Estimates for ideal, clean interfaces

ML-estimated r2SCAN+rVV10 run on hexagonal V2AlC(0001)/hexagonal MoC(11-20) interface finished: work of separation = 5.9 J/m^2
ML-estimated r2SCAN+rVV10 run on R-3m TlErS2(0001) on R-3m KSmS2(0001) finished: work of separation = 0.7 J/m^2
ML-estimated r2SCAN+rVV10 run on orthorhombic Ag2BaSnS4(001)/tetragonal CdSnP2(110) interface finished: work of separation = 0.5 J/m^2
ML-estimated r2SCAN+rVV10 run on cubic Nb3Ge(100)/fcc Ni(111) interface finished: work of separation = 3.9 J/m^2
ML-estimated r2SCAN+rVV10 run on rhombohedral LaCuO3(01-12)/tetragonal TiAl3(001) interface finished: work of separation = 7 J/m^2
ML-estimated r2SCAN+rVV10 run on cubic LaZn(110)/orthorhombic CaSc2O4(001) interface (remark: this method failed a lab check: work of separation) finished: work of separation = 1.4 J/m^2
ML-estimated r2SCAN+rVV10 run on D022 NbGa3(101)/hexagonal Nb5N6(10-12) interface finished: work of separation = 2.7 J/m^2
ML-estimated r2SCAN+rVV10 run on orthorhombic MoP2(010)/tetragonal Nb5Se4(100) interface finished: work of separation = 0.6 J/m^2
ML-estimated r2SCAN+rVV10 run on monoclinic TiO(20-1)/monoclinic CuAl(11-2) interface finished: work of separation = 2.1 J/m^2
ML-estimated r2SCAN+rVV10 run on R-3m Bi4Se3(0001) on I4/mmm SrGa4(101) finished: work of separation = 0.8 J/m^2
ML-estimated r2SCAN+rVV10 run on cubic CoSi2(110)/cubic ZrRu(110) interface finished: work of separation = 4.1 J/m^2
ML-estimated r2SCAN+rVV10 run on P42/mnm CrO2(110) on Fm-3m LiBr(100) (remark: this method failed a lab check: work of separation) finished: work of separation = 0.7 J/m^2
ML-estimated r2SCAN+rVV10 run on defect chalcopyrite ZnAl2Se4(100)/orthorhombic Bi2GeO5(100) interface finished: work of separation = 1 J/m^2
ML-estimated r2SCAN+rVV10 run on F-43m SiC(100) on I4/mmm Ba2SnO4(001) finished: work of separation = 2.2 J/m^2
ML-estimated r2SCAN+rVV10 run on RuAl(110) coating on Y2Si2O7(111) (remark: this method failed a lab check: a work of adhesion's change between two substrates) finished: work of separation = 1 J/m^2
ML-estimated r2SCAN+rVV10 run on Al(111) coating on polar orthorhombic hafnia-structured ZrO2(210) (remark: this method failed a lab check: a work of adhesion's change between two substrates) finished: work of separation = 1.3 J/m^2
ML-estimated r2SCAN+rVV10 run on monoclinic Y2Si2O7(010)/rhombohedral CaCN2(01-12) interface finished: work of separation = 1.1 J/m^2
ML-estimated r2SCAN+rVV10 run on fcc Pt(100)/orthorhombic ScSi(010) interface finished: work of separation = 4.6 J/m^2
ML-estimated r2SCAN+rVV10 run on TiAl(101) coating on VC(001) (remark: this method has passed no lab check, and failed one on pairs that react) finished: work of separation = 3.2 J/m^2
ML-estimated r2SCAN+rVV10 run on rhombohedral KNdS2(10-14)/cubic NaBr(100) interface finished: work of separation = 0.6 J/m^2
ML-estimated r2SCAN+rVV10 run on marcasite-type NiSb2(010)/CsCl-type HoHg(100) interface finished: work of separation = 2.6 J/m^2
ML-estimated r2SCAN+rVV10 run on tetragonal BaAu2O4(101)/β-Lu2Si2O7(110) interface finished: work of separation = 1.2 J/m^2
ML-estimated r2SCAN+rVV10 run on monoclinic LaTaO4(001)/cubic Si(100) interface finished: work of separation = 1.2 J/m^2
ML-estimated r2SCAN+rVV10 run on Fm-3m NiSi2(110) on Fm-3m Au(100) finished: work of separation = 2.4 J/m^2